# Properties predicted by machine learning for known or invented materials

When Mg on Cu's site in Cu2ZnSiSe2S2 (space group C2) is calculated with an ML model of the study of a defect (r2SCAN, against HSE06's band edges) (remark: further charges may be stable), the defect's formation energy in mid-gap, under the growth that favours it is 1.1 eV.